Machine-learning estimates for known or invented materials (not simulated directly).

With ML-r2SCAN+rVV10 shifted to the HSE06 gap, we obtain for C3H7KN8O4 in P-1, no. 2 an optical birefringence at 589 nm of 0.45.

Calculations on Ce1 Cl7 Tl3 in P4/mbm, no. 127 with ML-r2SCAN+U+rVV10 shifted to the HSE06 gap yield an optical birefringence at 589 nm of 0.082.

Calculations on AlSb7O19 in C2 with ML-r2SCAN shifted to the HSE06 gap yield an optical birefringence at 589 nm of 0.032.

Calculations on β-BaHf(PO4)2 with ML-r2SCAN shifted to the HSE06 gap yield an optical birefringence at 589 nm of 0.0235.

Calculations on B8 Br1 H8 N3 O2 S1 in P-1, no. 2 with ML-r2SCAN+rVV10 shifted to the HSE06 gap yield an optical birefringence at 589 nm of 0.226.

Calculations on CsSbCrC6 in C2 with ML-r2SCAN+U+rVV10 shifted to the HSE06 gap yield an optical birefringence at 589 nm of 1.01.

With ML-r2SCAN shifted to the HSE06 gap, we obtain for Cs2YNb5O15 in Cmmm an optical birefringence at 589 nm of 0.070.

Calculations on Ge3 Mn7 O20 in Cm, no. 8 with an ML model of an independent-particle absorption spectrum (r2SCAN, shifted to HSE06's gap) yield an optical birefringence at 589 nm of 0.188.

With ML-r2SCAN shifted to the HSE06 gap+SOC, we obtain for Pb2CaI6 in P-31m an optical birefringence at 589 nm of 0.118.

With ML-r2SCAN shifted to the HSE06 gap, we obtain for SrBe2(AsO4)2 in P-1 an optical birefringence at 589 nm of 0.0228.

Calculations on Lu1 O2 Sc1 Te1 in I4mm, no. 107 with ML-r2SCAN shifted to the HSE06 gap yield an optical birefringence at 589 nm of 0.43.

Calculations on Au2 Ge2 S3 Sc2 Te3 in C2/c, no. 15 with an ML model of an independent-particle absorption spectrum (r2SCAN+D4, shifted to HSE06's gap) yield an optical birefringence at 589 nm of 0.89.

With ML-r2SCAN shifted to the HSE06 gap, we obtain for Al7 Ga1 N8 in Cm, no. 8 an optical birefringence at 589 nm of 0.0169.

With ML-r2SCAN+U shifted to the HSE06 gap, we obtain for Cr2OF3 in Cm an optical birefringence at 589 nm of 0.30.

Calculations on Ba2 F7 Y1 in P21/c, no. 14 with ML-r2SCAN shifted to the HSE06 gap yield an optical birefringence at 589 nm of 0.0067.

Calculations on FrCeGeO4 in P4/nmm with ML-r2SCAN+U shifted to the HSE06 gap yield an optical birefringence at 589 nm of 0.026.

Calculations on As1 In3 O4 in P63, no. 173 with ML-r2SCAN shifted to the HSE06 gap yield an optical birefringence at 589 nm of 0.63.

Calculations on P1 S3 Sb1 in R-3, no. 148 with ML-r2SCAN+rVV10 shifted to the HSE06 gap yield an optical birefringence at 589 nm of 0.63.

Calculations on Mg2 O3 Sr1 in Pmm2, no. 25 with ML-r2SCAN shifted to the HSE06 gap yield an optical birefringence at 589 nm of 0.029.

Calculations on C4 O12 Ra3 Sr1 in R32, no. 155 with ML-r2SCAN shifted to the HSE06 gap yield an optical birefringence at 589 nm of 0.134.

Calculations on PbBeSiO4 in Cm with ML-r2SCAN shifted to the HSE06 gap+SOC yield an optical birefringence at 589 nm of 0.041.

With ML-r2SCAN+rVV10 shifted to the HSE06 gap, we obtain for K2HfTeS2 in Cmcm an optical birefringence at 589 nm of 0.40.

With ML-r2SCAN shifted to the HSE06 gap, we obtain for Be1 Mg1 P4 Si2 in I-4, no. 82 an optical birefringence at 589 nm of 0.039.

Calculations on O3 Rb2 Ru1 in P63/m, no. 176 with ML-r2SCAN+rVV10 shifted to the HSE06 gap yield an optical birefringence at 589 nm of 0.169.

With an ML model of an independent-particle absorption spectrum (r2SCAN, shifted to HSE06's gap), we obtain for S7 Sb4 Tl2 in P-1, no. 2 an optical birefringence at 589 nm of 0.52.

With ML-r2SCAN+rVV10 shifted to the HSE06 gap, we obtain for Al4 Ca1 Te7 in Pc, no. 7 an optical birefringence at 589 nm of 0.080.

Calculations on Dy1 Na1 O2 in Pnma, no. 62 with ML-r2SCAN shifted to the HSE06 gap yield an optical birefringence at 589 nm of 0.056.

With ML-r2SCAN+rVV10 shifted to the HSE06 gap, we obtain for Br5 Cs2 P1 in I4mm, no. 107 an optical birefringence at 589 nm of 0.35.

Calculations on Cs6Sn5Bi2Te6P6S18 in P3 with ML-r2SCAN+rVV10 shifted to the HSE06 gap yield an optical birefringence at 589 nm of 0.26.

With ML-r2SCAN+rVV10 shifted to the HSE06 gap, we obtain for Ag4 Re6 S13 in C2/c, no. 15 an optical birefringence at 589 nm of 0.222.

With ML-r2SCAN shifted to the HSE06 gap, we obtain for Pb1 Rb2 S4 U1 in P32, no. 145 an optical birefringence at 589 nm of 0.240.

With ML-r2SCAN shifted to the HSE06 gap+SOC, we obtain for BiPbO2Cl in C2/m an optical birefringence at 589 nm of 0.137.